Predictions of a model fitted to DFT.

* La2ZnGa3Al4 (P-4m2): ML-r²SCAN plasma frequency 3.95 eV
* Rb2WO4 (#12), Nd-for-W substitution, under the most favorable growth conditions for the defect: ML-r²SCAN with HSE06 band edges (remark: further charges may be stable) formation energy with Fermi level in mid gap 3.27 eV
* Cd2HgTe2S (#36): ML-DD-RSH-CAM with spin-orbit coupling estimated band gap 1.25 eV
* Sc3Cu (#62): ML-r²SCAN bulk modulus 67 GPa
* amorphous In0.5Ta0.5O1.71N0.19 on In2AsP: ML-r²SCAN with hybrid band edges (remark: a learned potential made the glass; this method failed a lab check) electron barrier 1.49 eV
* BaLaAlGeO6(211) (#216): ML-r²SCAN surface energy 1.20 J/m²
* GaAs/Zn0.5625Mg0.4375S0.625Te0.375 heterojunction grown on ZnSe(001): ML-HSE06+SOC (remark: this method failed a lab check) hole barrier from the first layer into the second 0.59 eV
* double-layer Sb2SeS2: ML-r²SCAN+rVV10 (remark: this method failed a lab check) work of separation 0.287 J/m²
* YMg3Al4Ga20 (#166): ML-r²SCAN plasma frequency 5.55 eV
* glassy gallium strontium oxide (Ga0.57Sr0.43O1.285): ML-r²SCAN+rVV10 (remark: a learned potential made the glass) Young's modulus 71 GPa
* TiW2Si6(101) (#21): ML-r²SCAN surface energy 1.98 J/m²
* a-Al2O3–crystalline Mo3VN4 interface: ML-r²SCAN (remark: a learned potential made the glass; this method failed a lab check) effective work function 3.75 eV
* R-3m RbHoSe2(0001)/Fm-3m MgO(100) interface: ML-r²SCAN+rVV10 (remark: this method failed a lab check) work of separation 0.15 J/m²
* Na2Si2O5 (#67), at 300 kelvin: ML-r²SCAN isotopically pure lattice thermal conductivity 3.5 W/(m K)
* glassy niobium tantalum titanium oxide (Nb0.59Ta0.22Ti0.19O2.405): ML-r²SCAN with HSE06's shift (remark: a learned potential made the glass; this method failed a lab check) estimated Tauc gap 4.17 eV
* PbGeO3/NaSbO3 heterojunction grown on Ba0.5Ca0.5Hf0.25Sn0.75O3(001): an ML model of a dielectric-dependent hybrid+SOC (remark: this method failed a lab check) electron barrier from the first layer into the second 0.51 eV
* CsYO2 (#194): ML-r²SCAN+U estimated band gap 3.41 eV
* double-layer SrPm2Se6: ML-r²SCAN+rVV10 (remark: this method failed a lab check) work of separation 0.375 J/m²
* Ta (#229), Sb at infinite dilution: ML-r²SCAN heat of solution from its element -0.46 eV
* glassy Te-Sb-Ge-Al (29 at.% Sb, 22 at.% Ge and 13 at.% Al, balance Te): ML-r²SCAN+D3 (remark: a learned potential made the glass) estimated gap without tail states 1.11 eV
* Co2PdP (#12): ML-r²SCAN resistivity at 300 K 31.4 μΩ cm
* Pd15As2 (#148): ML-r²SCAN energy of formation -0.18 eV per atom
* amorphous Al51As26Y23 oxide: an ML model of a learned potential density 3.79 g/cm³
* Cmcm SrSn(010)/Pnma SrSnO3(010) interface: ML-r²SCAN+rVV10 with HSE06 band edges (remark: this method failed a lab check) electron barrier -0.16 eV
* AuTi4Zn3 (#47): ML-r²SCAN estimated band gap 0.00 eV
* YSc3O6 (#7): ML-PBE0 estimated band gap 6.33 eV
* Bi2O3(010) (bismite structure)/Ag(001) interface: ML-r²SCAN+rVV10 with HSE06 band edges electron barrier 1.19 eV
* P6/mmm ThNi2(10-11) on I4/mcm Ba3SiO5(110): ML-r²SCAN+rVV10 (remark: this method failed a lab check) work of separation 1.52 J/m²
* BeCd2HgTeS3 (Pmc21): ML-HSE06 estimated band gap 1.64 eV
* In0.125Al0.75Ga0.125N/In0.25Ga0.75N on GaN(0001): ML-HSE06+SOC (remark: this method failed a lab check) electron barrier from the first layer into the second -1.14 eV
* Cmcm ZrTe5(021) on P6/mmm ScB2(11-20): ML-r²SCAN+rVV10 (remark: this method failed a lab check) work of separation 1.54 J/m²
* CaYCu2Si4 (#166): ML-r²SCAN resistivity at 300 K 19.9 μΩ cm